Estimated by a model fitted to DFT

We ran ML-predicted HSE06 on a Cr interstitial next to interstitial Li in cubic BN and found that its binding energy (positive if they attract) (Cr_i(-1) + Li_i(+1) → Cr_i–Li_i(0)) is 2.15 eV.
When Fe at an interstitial site paired with a single Na atom replacing Zr at nearest-neighbour distance in m-ZrO2 is calculated with estimated HSE06, the binding energy of the neutral pair is 7.09 eV.
We ran estimated HSE06 on P occupying one Ga site directly beside a single Al atom replacing Ga in β-Ga2O3 (remark: shallow levels aren't counted) and found that its thermodynamic charge transition level (+2/0) from the valence band is 3.69 eV.
When a nearest-neighbor pair of O at a C site and Ga at a C site in 4H-SiC is calculated with estimated HSE06 (remark: shallow levels aren't counted), the charge transition level (+1/0) below the conduction band minimum is 0.7 eV.
When C on N's site next to Ga on N's site in wurtzite GaN is calculated with ML-predicted HSE06 (remark: shallow levels aren't counted), the CBM-referenced depth of ε(0/-1) is 0.86 eV.
When a H_i interstitial beside interstitial Cu in α-quartz SiO2 (space group P3221) is calculated with surrogate HSE06, the fixed-charge binding energy for Cu_i(+1) + H_i(-1) → Cu_i–H_i(0) is 2.32 eV.
When the Ta_Si-C_i complex in Si2N2O (space group Cmc21) is calculated with estimated HSE06 (remark: shallow levels aren't counted), the (+2/+1) level measured from the valence band maximum is 1.03 eV.
When the Bi-on-C substitution next to one O atom in place of a host C atom in C (space group Fd-3m) is calculated with ML-HSE06, the defect-pair binding energy for Bi_C(-1) + O_C(0) → Bi_C–O_C(-1) is 5.47 eV.
When a complex of the In monovacancy and Ca substituting for In at nearest-neighbour separation in bixbyite In2O3 is calculated with ML-HSE06, the binding energy when E_F lies at the host's own trapped hole's level is 1.15 eV.
We ran ML-HSE06 on Sr on Be's site next to Ta on Be's site in wurtzite BeO and found that its stabilization energy of the pair in Sr_Be(-1) + Ta_Be(-2) → Sr_Be–Ta_Be(-3) is 0.89 eV.
When Ta on Sc's site next to interstitial Na in bixbyite Sc2O3 is calculated with ML-predicted HSE06, the fixed-charge binding energy for Ta_Sc(+2) + Na_i(+1) → Ta_Sc–Na_i(+3) is -0.33 eV.
When S in interstitial configuration, q = +2 in rhombohedral LaAlO3 is calculated with estimated HSE06, the migration barrier is 1.81 eV.